Estimates for ideal, clean interfaces

compound, theory, remark, W_sep [J/m²]
BaHBr(001) (P4/nmm) on a MgO(100) (Fm-3m) substrate, surrogate r2SCAN+rVV10, -, 0.27
Cd(10-10) (P6_3/mmc) on a CuAu3(100) (Pm-3m) substrate, surrogate r2SCAN+rVV10, -, 2.22
ZnTiO3(10-14) (R-3) on an YAlO3(100) (Pnma) substrate, surrogate r2SCAN+rVV10, -, 2.32
Si-terminated Ti3SiC2(0001)/Na(110) interface, surrogate r2SCAN+rVV10, "this method has passed no lab check, and failed one on pairs that react", 1.37
NdSe(100) (Fm-3m) on a SrZnF4(001) (I4_1/a) substrate, surrogate r2SCAN+rVV10, this method failed a lab check: work of separation, 1.1
Li(110) (Im-3m) on a LiPd(0001) (P-6m2) substrate, surrogate r2SCAN+rVV10, -, 2.54
FeNi(100) (P4/mmm) on a NbSb2(10-1) (C2/m) substrate, surrogate r2SCAN+rVV10, -, 2.36
TiRu(100) (Pm-3m) on a Ca(100) (Fm-3m) substrate, surrogate r2SCAN+rVV10, -, 2.46
Au(110) (Fm-3m) on a LaCuO3(10-14) (R-3c) substrate, surrogate r2SCAN+rVV10, -, 1.42
TaAs(101) (I4_1md) on an AgInS2(101) (I-42d) substrate, surrogate r2SCAN+rVV10, this method failed a lab check: work of separation, 1.72
Cmcm HfSi2(001) on Pnma PtGe(001), surrogate r2SCAN+rVV10, -, 2.22
La2SiO5(−101)/Be(0001) interface, surrogate r2SCAN+rVV10, this method failed a lab check: a work of adhesion's change between two substrates, 0.99
NdCd(110) (Pm-3m) on a Si(110) (Fd-3m) substrate, surrogate r2SCAN+rVV10, this method failed a lab check: work of separation, 2.58
LaZn5(10-10) (P6/mmm) on a FeCo(110) (Pm-3m) substrate, surrogate r2SCAN+rVV10, -, 3.23
Si(110) (Fd-3m) on a FeSi(110) (P2_13) substrate, surrogate r2SCAN+rVV10, -, 3.24
Cr3Si(100) (Pm-3n) on a ZrN(100) (Fm-3m) substrate, surrogate r2SCAN+rVV10, -, 3.7
Fm-3m Ca(111) on P6/mmm YCu5(0001), surrogate r2SCAN+rVV10, -, 2.24
RbTmS2(0001) (R-3m) on a RbSmO2(10-14) (R-3m) substrate, surrogate r2SCAN+rVV10, -, 0.4
Zr5Si3(10-10) (P6_3/mcm) on a Zn(0001) (P6_3/mmc) substrate, surrogate r2SCAN+rVV10, -, 2.95
TbNiSb(100) (F-43m) on a NdSF(001) (P4/nmm) substrate, surrogate r2SCAN+rVV10, -, 1.41
Au(110) (Fm-3m) on a SrHfO3(001) (Pnma) substrate, surrogate r2SCAN+rVV10, this method failed a lab check: work of separation, 1.15
CdF2(110)/Co(0001) interface, surrogate r2SCAN+rVV10, this method failed a lab check: a work of adhesion's change between two substrates, 1.14
GaN(11−20)/Co(0001) interface, surrogate r2SCAN+rVV10, this method failed its lab check, 2.4
TaB2(10-12) (P6/mmm) on a PrMg(100) (Pm-3m) substrate, surrogate r2SCAN+rVV10, -, 3.32